PtCuAu14 (Amm2), (001) surface by ML-DFT (r2SCAN) => adsorption energy of H$_2$O calculated with the r²SCAN functional -0.33 eV
GdSi in contact with ZnO(000$\bar{1}$) by ML-DFT (r2SCAN) => areal energy density of the interface -4.19 J/m^2